Machine-learning estimates, not calculations

ML-predicted r²SCAN+rVV10 run on film of bcc W(110) on ScPO4(110) (remark: this method failed a lab check: work of separation) finished: interface separation energy = 1.3 J/m²